# Estimates from a network trained on simulations for real and hypothetical materials

ML-r2SCAN meta-GGA gives a (010) slab of intermetallic Sc$_3$TaRh$_4$ (space group P$\bar{1}$, #2) a vacuum work function of 3.9 eV. ML-r2SCAN+rVV10 predicts that a (100) slab of K$_6$La$_6$As$_4$PtSe$_6$Cl (space group Pm, #6) has a vacuum work function of 2.5 eV.